Values estimated by a neural network (not simulated directly).

compound; space group; functional; remark; result
amorphous In0.66Ge0.19Pb0.15O1.52; -; ML-r2SCAN; a learned potential made the glass; low-frequency dielectric constant 16
Y4P3S; R-3m; ML-r2SCAN+rVV10; -; bulk modulus 94 GPa